# Learned estimates of DFT results for materials that may not exist

| Formula | Theory | Remark | E_c − E_F at the interface [eV] |
|---|---|---|---|
| TiIr3 contact on silicon(110) | ML-r2SCAN with HSE06 band edges | this method failed a lab check | 0.6 |
| PdSn3 contact on c-BN(001) | ML-r2SCAN with HSE06 band edges | this method failed a lab check | 3.3 |